# Values estimated by a neural network (not simulated directly)

Task: estimate the ML-HSE06 + spin-orbit coupling result for In0.8125Ga0.1875As0.5625P0.4375/InP on AlP(110) (remark: this method failed a lab check).
Answer: valence-band offset (In0.8125Ga0.1875As0.5625P0.4375 minus InP) 0.34 eV

Task: estimate the ML-r2SCAN with HSE06's shift result for glassy 59.4SnO2–21.2K2O–19.4TiO2 (mol%) (remark: a learned potential made the glass; this method failed a lab check).
Answer: predicted band gap energy by the Tauc method 3.42 eV